Properties predicted by machine learning for possibly hypothetical materials

1. In-doped Cu at 900 K: ML-r²SCAN segregation free energy at grain boundaries (ΔF_seg) -0.54 eV
2. Sr-doped Mo at 600 K: ML-r²SCAN segregation free energy at grain boundaries (ΔF_seg) -2.24 eV
3. Sc-doped Cu at 600 K: ML-r²SCAN segregation free energy at grain boundaries (ΔF_seg) -0.82 eV
4. Hg-doped Ni at 600 K: ML-r²SCAN segregation free energy at grain boundaries (ΔF_seg) -0.80 eV
5. C-doped Al at 750 K: ML-r²SCAN segregation free energy at grain boundaries (ΔF_seg) -0.46 eV
6. Sn solute in hcp Co at 550 K: ML-r²SCAN segregation free energy at grain boundaries (ΔF_seg) -0.57 eV
7. La-doped Ag at 450 K: ML-r²SCAN segregation free energy at grain boundaries (ΔF_seg) -0.98 eV
8. Mg-doped Ru at 600 K: ML-r²SCAN segregation free energy at grain boundaries (ΔF_seg) -0.58 eV
9. Ir-doped Au at 500 K: ML-r²SCAN segregation free energy at grain boundaries (ΔF_seg) -0.06 eV
10. Se solute in hcp Co at 400 K: ML-r²SCAN segregation free energy at grain boundaries (ΔF_seg) -0.77 eV
11. Hf in Pt at 850 K: ML-r²SCAN segregation free energy at grain boundaries (ΔF_seg) -0.02 eV
12. As-doped Al at 600 K: ML-r²SCAN segregation free energy at grain boundaries (ΔF_seg) -0.48 eV
13. Si in Co at 550 K: ML-r²SCAN segregation free energy at grain boundaries (ΔF_seg) -0.29 eV
14. Ga in Ru at 450 K: ML-r²SCAN segregation free energy at grain boundaries (ΔF_seg) -0.53 eV
15. C-doped Ru at 900 K: ML-r²SCAN segregation free energy at grain boundaries (ΔF_seg) -1.03 eV
16. Rh-doped Cu at 800 K: ML-r²SCAN segregation free energy at grain boundaries (ΔF_seg) -0.13 eV
17. Ir-doped Al at 400 K: ML-r²SCAN segregation free energy at grain boundaries (ΔF_seg) -0.63 eV
18. O-doped Pt at 600 K: ML-r²SCAN segregation free energy at grain boundaries (ΔF_seg) -0.52 eV
19. Sn-doped Ag at 700 K: ML-r²SCAN segregation free energy at grain boundaries (ΔF_seg) -0.14 eV
20. Ru in Ti at 400 K: ML-r²SCAN segregation free energy at grain boundaries (ΔF_seg) -0.53 eV
21. Na in Ag at 800 K: ML-r²SCAN segregation free energy at grain boundaries (ΔF_seg) -0.24 eV
22. Ru-doped Au at 550 K: ML-r²SCAN segregation free energy at grain boundaries (ΔF_seg) -0.10 eV
23. Cd in Au at 600 K: ML-r²SCAN segregation free energy at grain boundaries (ΔF_seg) -0.23 eV
24. N-doped Al at 750 K: ML-r²SCAN segregation free energy at grain boundaries (ΔF_seg) -0.33 eV